Calculated results with some random noise added

Crystal & Space group & System & Theory & Remark & Result \\
\hline
InGaAs$_2$ & No. 115 & diffusion of arsenic-site nitrogen via arsenic vacancies, ordered zinc-blende, charge state +1 & approximate r²SCAN & - & migration energy along [1 0 0] 2.61 eV \\
β-gallia & No. 12 & Be$_{Ga}$–Mg$_{Ga}$ complex & approximate HSE06 & - & charge-state transition level (-1/-2) referenced to the VBM 1.23 eV \\
zinc-blende GaP & F-43m & O on P's site & approximate HSE06 & - & charge-state transition level (0/-1) referenced to the VBM 1.65 eV \\
wurtzite aluminium nitride & - & Ca$_{Al}$–Zr$_{Al}$ complex & approximate HSE06 & - & binding energy of the complex for Ca$_{Al}^{-1}$ + Zr$_{Al}^{+1}$ ⇌ (Ca$_{Al}$-Zr$_{Al}$)$^{0}$ (positive if bound) 0.34 eV \\
HfSiO4 & I41/amd & La on Hf's site next to Y on Hf's site & approximate HSE06 & - & binding energy of the complex for La$_{Hf}^{-1}$ + Y$_{Hf}^{-1}$ ⇌ (La$_{Hf}$-Y$_{Hf}$)$^{-2}$ (positive if bound) -0.02 eV \\
zinc(II) oxide (ZnO) & No. 186 & interstitial iron (Fe$_{i}$) diffusion, wurtzite, charge state +2, unpaired electrons: 4 & approximate r²SCAN & - & barrier to migration along the (0 0 1) plane 0.1 eV \\
cubic scandium(III) oxide & No. 206 & Mg$_{Sc}$–N$_{O}$ complex & approximate HSE06 & - & charge-state transition level (+1/0) referenced to the VBM 1.95 eV \\
polar orthorhombic hafnium dioxide & No. 29 & La$_{Hf}$–Mg$_{Hf}$ complex & approximate HSE06 & - & charge-state transition level (-1/-3) referenced to the VBM 1.77 eV \\
zinc-blende GaAs & F-43m & Te on As's site next to a vacancy of Ga & approximate HSE06 & v_Ga can rearrange into a lower defect & binding energy of the complex for Te$_{As}^{+1}$ + V$_{Ga}^{-1}$ ⇌ (Te$_{As}$-V$_{Ga}$)$^{0}$ (positive if bound) 0.74 eV \\
boron nitride (BN) & No. 216 & diffusion of boron-site magnesium via boron vacancies, zinc-blende, charge state -4 & approximate r²SCAN & The guest and the vacancy have formal charges of one sign, so they may repel, and be kept together only by the definition & energy barrier for three-dimensional migration 3.4 eV \\
stannous oxide (SnO) & No. 129 & interstitial chromium (Cr$_{i}$) diffusion, tetragonal, charge state 0, unpaired electrons: 2 & approximate r²SCAN & At the lowest form or the saddle a carrier is only weakly bound, and spreads over much of the supercell; If the spin changes on the way, to 4 unpaired electrons, the barrier in r2SCAN in the smaller cell could be as low as 1.52 eV & barrier to migration along the (0 0 1) plane 2.33 eV \\
diamond cubic Si & Fd-3m & Pt on Si's site next to interstitial H & approximate HSE06 & - & binding energy of the complex for Pt$_{Si}^{0}$ + H$_{i}^{-1}$ ⇌ (Pt$_{Si}$-H$_{i}$)$^{-1}$ (positive if bound) 2.08 eV \\
hafnium zirconate (HfZrO$_4$) & No. 7 & Al$_{Zr}$–Si$_{Hf}$ complex, atomically ordered alloy & approximate HSE06 & - & binding energy of the complex for neutral pair from neutral constituents (positive if bound) 0.79 eV \\
α-quartz SiO2 & P3221 & Al on Si's site next to interstitial Cu & approximate HSE06 & - & binding energy of the complex for Al$_{Si}^{-1}$ + Cu$_{i}^{+1}$ ⇌ (Al$_{Si}$-Cu$_{i}$)$^{0}$ (positive if bound) 1.35 eV \\
sinoite (disilicon dinitride oxide) & - & F$_{O}$–H$_{i}$ complex & approximate HSE06 & - & binding energy of the complex for F$_{O}^{-1}$ + H$_{i}^{-1}$ ⇌ (F$_{O}$-H$_{i}$)$^{-2}$ (positive if bound) 0.09 eV \\
wurtzite GaN & P63mc & C on N's site next to Mn on Ga's site & approximate HSE06 & - & binding energy of the complex for Fermi level in the middle of the gap (positive if bound) 0.69 eV \\
MgO & Fm-3m & F on O's site next to Ga on Mg's site & approximate HSE06 & - & binding energy of the complex for Fermi level in the middle of the gap (positive if bound) -0.97 eV \\
alpha-aluminium oxide & - & Mg$_{Al}$–Zn$_{Al}$ complex & approximate HSE06 & - & charge-state transition level (0/-1) referenced to the VBM 1.37 eV \\
carbon (C) & No. 227 & Ge$_{C}$–S$_{C}$ complex & approximate HSE06 & - & charge-state transition level (0/-1) referenced to the VBM 5.06 eV \\
metallic rhodium (Rh) & No. 225 & interstitial oxygen (O$_{i}$) diffusion, fcc & approximate r²SCAN & - & energy barrier for three-dimensional migration 2.04 eV \\
baddeleyite (zirconium oxide) & - & Hf$_{Zr}$–Si$_{Zr}$ complex & approximate HSE06 & some electrons of Hf_Zr–Si_Zr(-2) may be the host's own; some electrons of Si_Zr(-2) may be the host's own & binding energy of the complex for Hf$_{Zr}^{0}$ + Si$_{Zr}^{-2}$ ⇌ (Hf$_{Zr}$-Si$_{Zr}$)$^{-2}$ (positive if bound) 0.44 eV \\
c-indium sesquioxide & - & Al$_{In}$–N$_{O}$ complex & approximate HSE06 & - & charge-state transition level (+2/+1) referenced to the VBM 1.99 eV \\
zinc(II) selenide (ZnSe) & No. 216 & interstitial gallium (Ga$_{i}$) diffusion, zinc-blende, charge state +3 & approximate HSE06 & - & energy barrier for three-dimensional migration 2.2 eV \\
boron monoarsenide (BAs) & No. 216 & diffusion of boron-site gallium via boron vacancies, zinc-blende, charge state -3 & approximate HSE06 & The r2SCAN search in 216 sites also met a path whose top is at only about 3.4 eV & energy barrier for three-dimensional migration 3.78 eV \\